Machine-learning estimates, not calculations

compound & symmetry & system & method & remark & result \\
\hline
3C-GaP & - & complex formed by Y incorporated on the Ga sublattice and an interstitial Cu atom & estimated DFT-HSE06 & - & pair binding energy ((Y$_{\mathrm{Ga}}$–Cu$_{\mathrm{i}}$)$^{•}$ formed from Y$_{\mathrm{Ga}}^{×}$ + Cu$_{\mathrm{i}}^{•}$, > 0 is attractive) 0.23 eV \\
sinoite (Si$_2$N$_2$O) & - & complex formed by Ti incorporated on the Si sublattice and an interstitial Co atom & ML-DFT-HSE06 & shallow levels aren't counted & (2-/-) thermodynamic transition level above the valence band edge 6.27 eV \\
alpha-Al2O3 & R-3c & Cd on Al's site next to interstitial Li & surrogate DFT-HSE06 & - & pair binding energy ((Cd$_{\mathrm{Al}}$–Li$_{\mathrm{i}}$)′′ formed from Cd$_{\mathrm{Al}}$′ + Li$_{\mathrm{i}}$′, > 0 is attractive) 0.5 eV \\
MgO & Fm-3m & Re on Mg's site next to interstitial Cu & ML-predicted DFT-HSE06 & shallow levels aren't counted & (2+/3+) thermodynamic transition level below the conduction band edge 3.6 eV \\
bixbyite Sc$_2$O$_3$ & - & Mn diffusing interstitially, charge state +3 & ML-predicted DFT-r2SCAN & - & migration barrier 1.31 eV \\
wurtzite AlN & - & O diffusing interstitially, charge state +2 & estimated DFT-HSE06 & - & migration barrier 2.35 eV \\
monoclinic ZrO$_2$ & - & Co diffusing interstitially, charge state 0 & ML-predicted DFT-HSE06 & - & migration barrier 2.03 eV \\
2H-MoS$_2$ & P6$_3$/mmc & complex formed by Be incorporated on the Mo sublattice and Cl incorporated on the S sublattice & surrogate DFT-HSE06 & - & pair binding energy ((Be$_{\mathrm{Mo}}$–Cl$_{\mathrm{S}}$)$^{×}$ formed from Be$_{\mathrm{Mo}}$′ + Cl$_{\mathrm{S}}^{•}$, > 0 is attractive) 1.32 eV \\
4H-SiC & P6$_3$mc & complex formed by As incorporated on the C sublattice and Sc incorporated on the Si sublattice & surrogate DFT-HSE06 & shallow levels aren't counted & (0/+) thermodynamic transition level above the valence band edge 0.36 eV \\
zinc-blende CdTe & - & Ta diffusing interstitially, charge state +2 & ML-DFT-HSE06 & - & migration barrier 1.23 eV \\
monoclinic Ga$_2$O$_3$ & - & complex formed by an interstitial K atom and an interstitial vanadium atom & estimated DFT-HSE06 & shallow levels aren't counted & (2+/3+) thermodynamic transition level above the valence band edge 2.79 eV \\
bixbyite In$_2$O$_3$ & Ia-3 & complex formed by Ca incorporated on the In sublattice and P incorporated on the O sublattice & ML-estimated DFT-HSE06 & shallow levels aren't counted & (2+/4+) thermodynamic transition level above the valence band edge 1.79 eV \\
cubic Y$_2$O$_3$ & Ia-3 & complex formed by La incorporated on the Y sublattice and Te incorporated on the O sublattice & ML-predicted DFT-HSE06 & - & pair binding energy ((La$_{\mathrm{Y}}$–Te$_{\mathrm{O}}$)$^{×}$ formed from La$_{\mathrm{Y}}^{×}$ + Te$_{\mathrm{O}}^{×}$, > 0 is attractive) 0.24 eV \\
cubic GaAs & - & complex formed by Cd incorporated on the Ga sublattice and an interstitial Fe atom & ML-predicted DFT-HSE06 & - & pair binding energy ((Cd$_{\mathrm{Ga}}$–Fe$_{\mathrm{i}}$)$^{•}$ formed from Cd$_{\mathrm{Ga}}$′ + Fe$_{\mathrm{i}}^{•}$ + h⁺, > 0 is attractive) 0.46 eV \\
zinc-blende InP & - & diffusion of the C$_{\mathrm{P}}$-V$_{\mathrm{P}}$ complex, charge state 0 & surrogate DFT-r2SCAN & - & migration barrier 2.23 eV \\
zinc-blende ZnSe & F-43m & complex formed by C incorporated on the Zn sublattice and C incorporated on the Zn sublattice & ML-predicted DFT-HSE06 & shallow levels aren't counted & (2+/4+) thermodynamic transition level above the valence band edge 0.35 eV \\
monoclinic HfO$_2$ & P2$_1$/c & complex formed by Ti incorporated on the Hf sublattice and an interstitial H atom & ML-predicted DFT-HSE06 & - & pair binding energy (Fermi level at the conduction band minimum, > 0 is attractive) -0.36 eV \\
diamond cubic Si & - & complex formed by a substitutional Cl atom and an interstitial Be atom & ML-estimated DFT-HSE06 & - & pair binding energy ((Cl$_{\mathrm{Si}}$–Be$_{\mathrm{i}}$)$^{×}$ formed from Cl$_{\mathrm{Si}}^{×}$ + Be$_{\mathrm{i}}^{×}$, > 0 is attractive) 1.55 eV \\
wurtzite GaN & P6$_3$mc & complex formed by Ta incorporated on the Ga sublattice and an interstitial Fe atom & ML-DFT-HSE06 & shallow levels aren't counted & (2+/3+) thermodynamic transition level below the conduction band edge 1.73 eV \\
wurtzite ZnO & P6$_3$mc & complex formed by an interstitial Cu atom and an interstitial Cu atom & ML-predicted DFT-HSE06 & - & pair binding energy (neutral pair from neutral constituents, > 0 is attractive) -0.16 eV \\
β-Si$_3$N$_4$ & P6$_3$/m & complex formed by Hf incorporated on the Si sublattice and Zn incorporated on the Si sublattice & ML-DFT-HSE06 & shallow levels aren't counted & (2-/-) thermodynamic transition level below the conduction band edge 4.23 eV \\
B3 AlAs & - & complex formed by Cl incorporated on the As sublattice and Sr incorporated on the Al sublattice & ML-estimated DFT-HSE06 & - & pair binding energy (Fermi level in the middle of the gap, > 0 is attractive) 1.63 eV \\
anatase TiO2 & I41/amd & Be on Ti's site next to interstitial Be & ML-DFT-HSE06 & - & pair binding energy (Fermi level in the middle of the gap, > 0 is attractive) 1.16 eV \\
zinc-blende ZnS & F-43m & complex formed by Cl incorporated on the S sublattice and Mg incorporated on the Zn sublattice & ML-predicted DFT-HSE06 & - & pair binding energy (Fermi level at the valence band maximum, > 0 is attractive) 0.2 eV \\